hexagonal Hf2 Mn1 W3 (P6_3/mmc), (11-20) face by ML-r2SCAN → γ_surf 2.95 J/m2
crystalline W3Ir on amorphous Al2O3 by ML-r2SCAN (remark: a learned potential made the glass) → unrelaxed W_sep 2.58 J/m2